Estimates, from a fitted model

# ML-estimated band gap [eV]; ML-estimated melting point [K]
Ag₀.₆₅Sb₀.₄₀₅As₀.₀₄₅Br₂: 2.4, 561
Hg₀.₅Zn₀.₅S₀.₆₈Se₀.₃₂: 1.4, 1269
CaMnV2O7: 1.9, 1344
Ni₀.₆Mg₀.₄WO₄: 3.2, 1679
TaAgSe₂O₆.₃S₀.₇: 3.2, 974
RbLaTe3O8: 3.6, 1158
HoLiTe₂: 1.8, 1604
MoO₇OsZn₂: 1.9, 1403